Approximate values from a learned model for possibly hypothetical materials:

| formula | space group | theory | ω_p [eV] |
|---|---|---|---|
| MgPd3Sc9Si2Y6 | P-62m | ML-r2SCAN | 1.62 |